## cubic GaP(110)/cubic TiC(100)
ML-r2SCAN+rVV10 results
remark: this method failed a lab check
work of separation: 1.15 J/m2